Approximate values: calculated results with some random noise added.

The table lists the approximate r2SCAN segregation energy per point defect for a 2-fold supercell of the (101̄1) ruthenium grain boundary with carbon in interstice 3 and the host atom removed from the spacious site as about -0.65 eV.
The approximate r²SCAN (Ansatz, on a learned potential's structure, coarse mesh) functional places the segregation energy per point defect for a Σ11(332) CSL boundary in Cu with C occupying interstice 1 in a 2-fold enlarged cell at -1.50 eV.
If approximate r²SCAN (VASP, on a learned potential's structure, cutoff ev: 450, grain ang: 14, mesh ang: 32, relaxed ang: 9, semicore: True) is used for the O-segregated Σ3(112) Mo GB (3-fold cell, interstitial site 2), the resulting segregation energy per point defect is about -1.18 eV.
This section concerns the Rh Σ3(111) GB with interstitial H at site 1, whose segregation energy per point defect in approximate LDA (Quantum ESPRESSO, on a learned potential's structure, grain ang: 16, mesh ang: 48) is 0.2 eV.
Within approximate r2SCAN, the segregation energy per point defect for a Σ5(310) grain boundary in Cu with S in hole 2 comes to -0.99 eV.
For the Σ3(112) iridium grain boundary with hydrogen in interstice 1 and silicon replacing the host atom at the tight site, the segregation energy per point defect expected from approximate r2SCAN is about -0.2 eV.
Estimated segregation energy per point defect for the Ru (101̄1) grain boundary with P at interstitial site 1 (approximate LDA (VASP, on a learned potential's structure, mesh ang: 32)): -0.2 eV.
The approximate HSE06 (VASP, on a learned potential's structure, coarse mesh) functional places the segregation energy per point defect for the Σ11(113) boundary of rhodium with O solute in interstice 1 at about -0.8 eV.
The approximate r²SCAN (Ansatz, on a learned potential's structure, grain ang: 14, mesh ang: 32, relaxed ang: 10) number for the segregation energy per point defect of the Ru (112̄4) grain boundary with C at interstitial site 2 is about -1.33 eV.
